1. Ag$_8$Cu in I4/mmm: ML-DFT (r2SCAN) A$_U$ 1.54
2. Mg$_6$CuLa in P4/mmm: ML-DFT (r2SCAN) A$_U$ 2.62
3. Sc3FeZr2 in P-3m1: ML-DFT (r2SCAN) A$_U$ 0.60
4. ReCsN$_2$ in P6$_3$/mmc: ML-DFT (r2SCAN) A$_U$ 5.4
5. RhTaMoO7 in C2: ML-DFT (r2SCAN) A$_U$ 1.54
6. AlSi$_3$N$_5$ in P2$_1$2$_1$2$_1$: ML-DFT (r2SCAN) A$_U$ 0.232
7. Au$_2$Ir$_2$InAl$_3$Sr$_3$ in Cmmm: ML-DFT (r2SCAN) A$_U$ 0.86
8. ZrHfS$_3$ in C2/m: ML-DFT (r2SCAN) A$_U$ 0.82
9. TaHf$_2$Sc$_3$Te$_6$ in C2/m: ML-DFT (r2SCAN) A$_U$ 1.27
10. TiAs$_2$ (titanium diarsenide) in P4/nmm: ML-DFT (r2SCAN) A$_U$ 0.62
11. Ag2MgSiS4 in P-3m1: ML-r²SCAN+rVV10 A$_U$ 3.8
12. KCr(SO$_4$)$_2$ (chromium potassium sulfate) in P$\bar{3}$: ML-r²SCAN+U A$_U$ 1.08